Formula	Symmetry	Theory	Remark	Result
cubic YSe(100) deposited on tetragonal Bi2O2Te(101)	-	ML-r2SCAN+rVV10 with HSE06 band edges	this method failed a lab check	Φ_Bn -0.74 eV
SrBiRhO6	P-31c	ML-DFT-r2SCAN	-	shear modulus G 36.2 GPa